| compound | space group | theory | strongest infrared line [cm-1] |
|---|---|---|---|
| Pu3Th6IrCl24 (plutonium thorium iridium chloride) | P-1 | ML-r²SCAN+rVV10 and HSE06 | 178 |
| KBaNbO4 (potassium barium niobium oxide) | Pnma | ML-r2SCAN | 760 |
| LaPO4 | I41/amd | ML-r2SCAN | 974 |
| CInOSc | R-3m | ML-r2SCAN | 387 |
| CoCsGeO4 | Pna21 | ML-r²SCAN+U+rVV10 and HSE06 | 737 |
| Cu2Pd3O5 (copper palladium oxide) | Cccm | ML-r²SCAN+U and HSE06 | 572 |
| BaMn3S4 (barium manganese sulfide) | Pnma | ML-r²SCAN and HSE06 | 259 |
| Ca2O7P2 | P-1 | ML-r2SCAN | 1025 |